All results below come from a machine-learned surrogate that estimates what the named method would give; none is a calculation or measurement. Some random noise has been added.

The ML-HSE06 prediction for the defect-pair binding energy (all species neutral, positive for attraction) of a defect pair in bulk hexagonal BN with a vacancy left by a missing B atom next to F at an interstitial site is 3.7 eV.
Result for an overlayer of Al(111) on calcium hexaboride-type YB6(111) with Cl impurities at 9.2e14 cm⁻² at the buried interface (remark: this method has passed no lab check, and failed one on pairs that react), ML-r2SCAN+rVV10 level, relaxed work of separation (cost per unit area of detaching the film, with the impurity on the more favourable face): 0.40 J/m².
With exchange and correlation described by ML-HSE06, the neutral complex binding energy for a defect pair in monoclinic ZrO2 with the N_i defect next to interstitial N is about 3.2 eV.
Next is a substitutional Sb atom at the buried interface of Cd-covered Si(111) (remark: an idealized interface), where ML-r2SCAN puts the energy of segregation (dopant at the optimal interface site minus dopant in the semiconductor) at -1.37 eV.
Applied to W(110) on Hf-ended aluminium diboride-type HfB2(0001) with a sheet density of 4.7e14 O atoms per cm² where the two meet (remark: not checked against measurements), ML-r2SCAN gives the relaxed adhesion energy (work per area to split the interface, minimized over which surface keeps the impurity) as 2.8 J/m².
If you need the defect binding energy (pair and separate parts all uncharged, positive means bound) for a pair of adjacent defects in monolayer MoS2 comprising the Mo vacancy and a single Al atom replacing Mo, ML-HSE06 gives 0.47 eV.
Note on Pt(001) on RuO2(100) (rutile structure) with 4.8e14 atoms/cm² of Si between them (remark: not checked against measurements): relaxed film-substrate work of separation with ML-r2SCAN is about 1.6 J/m².
The bulk-to-interface segregation energy obtained with ML-r2SCAN for a single Sc interstitial at the boundary between Ge(111) and a film of Ag (remark: an idealized interface) is -1.8 eV.
Property: segregation energy (energy change on moving the dopant from inside the semiconductor to its most stable interface site); system: one Ti atom in an interstitial position sitting between the ZrGe film and the Ge(001) surface (remark: an idealized interface); ML-r2SCAN value: -2.5 eV.
According to ML-HSE06, the trapping energy (energy released when the neutral cluster binds one more neutral interstitial) for an extra Mo atom between lattice sites added to a vacant site bordered by four As in substitutional positions in Ge equals about 1.8 eV.
Based on ML-HSE06, the binding energy (separated minus paired, all defects neutral) for hafnon, HfSiO4 containing Cl at an interstitial site and the H_i defect as nearest neighbours is estimated at about 5.23 eV.
Based on ML-HSE06, the attachment energy (one extra neutral interstitial joining a neutral cluster, positive if bound) for the complex formed when interstitial Fe joins a vacancy with three Ge on neighbouring lattice sites in silicon is estimated at 3.4 eV.
For reference, the ML-HSE06 pair binding strength (energy by which the neutral pair lies below its separate neutral constituents) for the nearest-neighbour pair of a single F atom replacing S and the Cd_W substitutional defect in monolayer WS2 is about 2.24 eV.
Note on the Ti_i defect at the interface of LaGe on Si(001) (remark: an idealized interface): dopant segregation energy with ML-r2SCAN is -1.7 eV.
ML-r2SCAN puts the bulk-to-interface transfer energy (dopant energy at the best interface site minus that in the semiconductor) for a single Li interstitial at the interface between YSi and SiGe(110) (remark: an idealized interface) at 0.2 eV.
The pair binding energy (energy of the isolated neutral defects minus that of the neutral pair) for an extra C atom between lattice sites with Mo on the Zn sublattice as its nearest neighbour in ZnTe, according to ML-HSE06, is 4.6 eV.
The short answer is that the ML-r2SCAN interfacial segregation energy for substitutional Zn at the buried interface of CoSi-covered Ge(001) (remark: an idealized interface) is -1.1 eV.
